Estimates, from a fitted model

# ML-estimated Debye temperature Θ_D [K]; ML-estimated bulk modulus [GPa]; ML-estimated melting point [K]; ML-estimated formation enthalpy [eV/atom]
Nb₀.₂Sc₀.₈ | 312 66 1588 -0.08
LaCu₂B₂C | 453 140 1718 -0.35
Fe0.5Co0.5As2 (space group Pnnm) | 470 140 1255 -0.28
SmCu₇.₉₆Al₄.₀₄ | 394 120 1341 -0.29
Ba₀.₂₁Sr₀.₇₉Pb₃ | 133 36 974 -0.43
CeN₂ | 445 170 2171 -1.33
RbNaZrTe₃ | 147 19 1154 -1.15
YbCr₄Si₈ | 636 160 1643 -0.35
LaHf₄Cu₃O₁₂ | 468 190 2141 -2.96
Er₆S₂Rh (space group Amm2, no. 38) | 208 75 1714 -1.18
Pr0.49Sm0.49Sb0.81S1.21 (space group P4/nmm) | 260 71 1649 -1.70
Nd₂NiC₂ | 303 110 1679 -0.44
Cs(FeSe)₂ | 186 30 1262 -0.72
GdNaP₄O₁₂ | 446 67 1215 -2.79
Mn0.125Co1.125Ge | 410 170 1274 -0.22
TeRh2O6 | 491 220 1557 -1.04
MnNiGe₃ (space group Cmmm, no. 65) | 338 110 1035 -0.20
NiGeAs2 | 295 90 929 -0.22
Co₁.₉Ag₃.₁Zn₈ | 302 110 925 -0.08
LaAl₂Co₃ | 423 120 1553 -0.40
Eu₀.₇₇Sr₀.₂₃Pb₃ | 134 41 1021 -0.48
Ce₂Si₅As₃ | 341 80 1557 -0.66
La₃KCuSn₃F₂₄ | 285 41 1024 -3.29
Ba0.2Cd0.8KIn2 | 170 29 786 -0.25
CdGe₂ (space group Pmmn, no. 59) | 240 61 624 0.07
Ca₀.₉₃₁Mg₂.₀₆₁Al₀.₀₀₇₂Pt₀.₀₀₀₈ (space group P6₃/mmc, no. 194) | 361 32 957 -0.12
HfNi₄.₄₄Se₀.₅₆ (space group P6/mmm, no. 191) | 355 170 1717 -0.48
Fe0.92Cu0.08 | 424 150 1551 0.03
WTaTi | 304 200 2502 -0.09
Cu₃Cd | 274 120 1153 -0.02
V₀.₉₅Pt₀.₀₅ | 406 180 2028 -0.10
YbErSi₄AsRh₇ | 359 190 1938 -1.00